CaLuAlO4 (calcium lutetium aluminum oxide) in Pnma, (100) surface; ML-r²SCAN; ionisation energy 3.9 eV
amorphous As14Ge28Se49Si9; an ML model of a learned potential; volumetric mass density 4.2 g/cc
LiSb3H in P1; ML-HSE06 (remark: without LO-TO splitting); highest Γ-point phonon frequency 1865 cm-1
amorphous Ga0.5Sb0.3Ge0.2; ML-r2SCAN+rVV10 (remark: a learned potential made the glass); formation energy per atom 0.1 eV per atom
junction between Zn0.875Mg0.125Se and AlAs0.125P0.875, (110) orientation, at the in-plane lattice constant of In0.125Al0.25Ga0.625As; ML-HSE06 with spin–orbit coupling (remark: this method failed a lab check); conduction band step from Zn0.875Mg0.125Se to AlAs0.125P0.875 -0.1 eV
GdMnSe3 in Pnma, (001) surface; an ML model of the study of adsorption in HSE06 (starting from r2SCAN's structures); ΔE_ads(H2O) at the HSE06 level -0.6 eV
amorphous Sn0.7Al0.3O1.85/3C-SiC; ML-r2SCAN with hybrid band edges (remark: a learned potential made the glass; this method failed a lab check); conduction band step from 3C-SiC to Sn0.7Al0.3O1.85 -0.9 eV
MoRhIr6 in P-6m2, neutral Ir vacancy, Ir-rich; ML-r²SCAN; formation energy 1.8 eV
amorphous Ga32Se10Si58; ML-r2SCAN+D3 (remark: a learned potential made the glass); estimated energy gap excluding band tails 1.7 eV
Rh2P–SiGe(110) interface; ML-r2SCAN with HSE06 band edges (remark: this method failed a lab check); electron barrier height 0.7 eV
YFeN2 in P3121, (01-12) surface, from the bulk band edges; ML-HSE06; ionisation energy 5.1 eV
SrCoC4 in P3; ML-r²SCAN; average linear thermal expansion coefficient at 300 K 8 ppm/K
Ba2La2Cu3O10 (barium lanthanum copper oxide) in I4/mmm, neutral vacancy on the O sublattice, O-rich; ML-r²SCAN; formation energy 0.2 eV
amorphous Y23Si6Ag6Te65; ML-r2SCAN+rVV10 (remark: a learned potential made the glass); volumetric mass density 5.5 g/cc
UCu2P4Se4 in Cmcm; ML-HSE06; estimated VBM–CBM gap 1.5 eV
junction between In0.0625Al0.9375P and Al0.4375Ga0.5625As0.3125P0.6875, (110) orientation, at the in-plane lattice constant of GaP; ML-HSE06 with spin–orbit coupling (remark: this method failed a lab check); valence band step from Al0.4375Ga0.5625As0.3125P0.6875 to In0.0625Al0.9375P -0.5 eV
Pbca ZnSb(100) on R-3c Al2O3(01-12); ML-r2SCAN+rVV10 with HSE06 band edges; valence band step from Al2O3 to ZnSb 3.9 eV
amorphous Ag27S19Te54; ML-r2SCAN+rVV10 (remark: a learned potential made the glass); E 30 GPa
amorphous Ge0.94W0.06O2.06; ML-r²SCAN (remark: a learned potential made the glass); static relative permittivity 5.8
Ca8Hf3GeO16 in P21/m, (101) surface; ML-r2SCAN+rVV10; ionisation energy 4.8 eV
(Be,Ce)Ox-inserted amorphous SiO2/HfO2 (inserted cations: 75% Be, 25% Ce); ML-r²SCAN (remark: a learned potential made the glass; this method failed a lab check; the HfO2 is largely crystalline); threshold-voltage change (ΔVTH) -0.15 V
KV(SeO4)2 in R-3; ML-r2SCAN+U and HSE06; εs 9
amorphous Cr92Nb8 oxide; ML-r2SCAN+rVV10 (remark: a learned potential made the glass); E 43 GPa
Ni3B–SiGe(100) interface; ML-r2SCAN with HSE06 band edges (remark: this method failed a lab check); electron barrier height 0.7 eV
LiInGe2 (lithium indium germanide) in P63/mmc, (10-10) surface; an ML model of the study of adsorption in HSE06 (starting from r2SCAN's structures); ΔE_ads(COOH) at the HSE06 level -0.7 eV
BiCrWO6 in P-1, (001) surface, from the bulk band edges; ML-HSE06; ionisation energy 5.4 eV
Li2AsTe2 in P212121; ML-r2SCAN+rVV10; B0 21 GPa
amorphous SiO2 covered by Sn3Pt; ML-r²SCAN (remark: a learned potential made the glass; this method failed a lab check); effective work function 4.2 eV
MgIn–AlN(000-1) interface; ML-r²SCAN; interfacial energy per unit area (γ_int) 1.5 J m⁻²
IrTe2–BiOBr monolayer interface; ML-r2SCAN+rVV10 with HSE06 band edges (remark: this method failed a lab check); electron barrier height 0.2 eV
Sr15MnSe16 (strontium manganese selenide) in Im-3m; ML-r2SCANh; ΔHf -2.3 eV per atom
SnSb in I-4m2; ML-r2SCAN+rVV10; B0 52 GPa